ML-r2SCAN predicts that Mn2CdGeTe4 (I-42m) has an average LTC at 300 K excluding isotope scattering, from r2SCAN Boltzmann transport calculations of 2.29 W m-1 K-1. ML-r2SCAN+rVV10 gives NiAl3SiN5 (P21) an average LTC at 300 K excluding isotope scattering, from r2SCAN Boltzmann transport calculations of 47 W m-1 K-1. ML-r2SCAN+rVV10 gives MgBe2O3 (Cmc21) (temperature: 300) an average LTC at 300 K excluding isotope scattering, from r2SCAN Boltzmann transport calculations of 37 W m-1 K-1. ML-r2SCAN gives Ba3Y10SiO20 (P213) (at a temperature of 300 K) a κ_lat without phonon-isotope scattering of 1.74 W m-1 K-1. ML-r2SCAN gives Gd3YTe2O4 (P21) (temperature: 300) an average LTC at 300 K excluding isotope scattering, from r2SCAN Boltzmann transport calculations of 3.5 W m-1 K-1. ML-r2SCAN+U gives Ni2Ir2W2O11 (Fm-3m) (at a temperature of 300 K) a κ_lat without phonon-isotope scattering of 6.2 W m-1 K-1. ML-r2SCAN+U gives Co(VO)2(AsO4)2·4H2O (P-1) (at a temperature of 300 K) a κ_lat without phonon-isotope scattering of 3.07 W m-1 K-1. ML-r2SCAN+rVV10 gives BTe (R-3m) an average LTC at 300 K excluding isotope scattering, from r2SCAN Boltzmann transport calculations of 81 W m-1 K-1. ML-r2SCAN+rVV10 predicts that CdAl2SnP4 (P21) (temperature: 300) has an average LTC at 300 K excluding isotope scattering, from r2SCAN Boltzmann transport calculations of 18.9 W m-1 K-1. ML-r2SCAN predicts that CaZn2In4F18 (Pbcm) (at a temperature of 300 K) has a κ_lat without phonon-isotope scattering of 1.78 W m-1 K-1. ML-r2SCAN+U predicts that Ba2Sm6TiFe6IrO24 (R3) (at a temperature of 300 K) has a κ_lat without phonon-isotope scattering of 2.24 W m-1 K-1. ML-r2SCAN+U gives BaZr2(P2O7)2 (C2/c) (at 300 K) a κ_lat without phonon-isotope scattering of 1.33 W m-1 K-1. ML-r2SCAN+rVV10 predicts that TlCeCuS3 (Cmcm) (at a temperature of 300 K) has a κ_lat without phonon-isotope scattering of 1.35 W m-1 K-1. ML-r2SCAN gives CuAlS2 (I-42d) (at a temperature of 300 K) a κ_lat without phonon-isotope scattering of 7.3 W m-1 K-1. ML-r2SCAN+U predicts that Ba2Ga2O5 (Imma) (at a temperature of 300 K) has a κ_lat without phonon-isotope scattering of 2.18 W m-1 K-1. ML-r2SCAN predicts that La3InO6 (Cmc21) has an average LTC at 300 K excluding isotope scattering, from r2SCAN Boltzmann transport calculations of 3.15 W m-1 K-1. ML-r2SCAN+rVV10 predicts that CsLaS2 (R-3m) (at a temperature of 300 K) has a κ_lat without phonon-isotope scattering of 3.06 W m-1 K-1. ML-r2SCAN predicts that Ac8Cd8Te7P8Se (Cmce) (temperature: 300) has an average LTC at 300 K excluding isotope scattering, from r2SCAN Boltzmann transport calculations of 1.13 W m-1 K-1. ML-r2SCAN gives Ba3Al2Se6 (C2/c) (at a temperature of 300 K) a κ_lat without phonon-isotope scattering of 0.72 W m-1 K-1. ML-r2SCAN predicts that Na3NpO4(OH)2 (Fdd2) (at 300 K) has a κ_lat without phonon-isotope scattering of 1.39 W m-1 K-1. ML-r2SCAN+rVV10 gives Ca3Al2P4 (C2/c) (at a temperature of 300 K) a κ_lat without phonon-isotope scattering of 2.96 W m-1 K-1. ML-r2SCAN gives Ba2Zr5N8 (Cm) (temperature: 300) an average LTC at 300 K excluding isotope scattering, from r2SCAN Boltzmann transport calculations of 4.2 W m-1 K-1. ML-r2SCAN gives RbNdW2O8 (P1) (at a temperature of 300 K) a κ_lat without phonon-isotope scattering of 2.21 W m-1 K-1. ML-r2SCAN gives Ag2US2O10 (P212121) (at 300 K) a κ_lat without phonon-isotope scattering of 0.60 W m-1 K-1. ML-r2SCAN gives Ca7Al2Zn4Sb4As6 (C2/m) an average LTC at 300 K excluding isotope scattering, from r2SCAN Boltzmann transport calculations of 1.92 W m-1 K-1. ML-r2SCAN+rVV10 gives RbSnICl2 (P21/m) (temperature: 300) an average LTC at 300 K excluding isotope scattering, from r2SCAN Boltzmann transport calculations of 0.43 W m-1 K-1. ML-r2SCAN+rVV10 predicts that RbAgSn4TeS4 (P-1) (at 300 K) has a κ_lat without phonon-isotope scattering of 0.53 W m-1 K-1. ML-r2SCAN+rVV10 gives ordered In0.5Al1.5Te3 (P1) (at a temperature of 300 K) a κ_lat without phonon-isotope scattering of 2.59 W m-1 K-1. ML-r2SCAN predicts that Sr4TiPt3Si12Se36 (P312) has an average LTC at 300 K excluding isotope scattering, from r2SCAN Boltzmann transport calculations of 0.61 W m-1 K-1. ML-r2SCAN+rVV10 predicts that SrNd2Se4 (Cccm) has an average LTC at 300 K excluding isotope scattering, from r2SCAN Boltzmann transport calculations of 1.55 W m-1 K-1. ML-r2SCAN+U gives Mg2TiSnO6 (R3) (at a temperature of 300 K) a κ_lat without phonon-isotope scattering of 10.1 W m-1 K-1. ML-r2SCAN+rVV10 gives Ba4SnAs4 (P-43n) (temperature: 300) an average LTC at 300 K excluding isotope scattering, from r2SCAN Boltzmann transport calculations of 1.22 W m-1 K-1.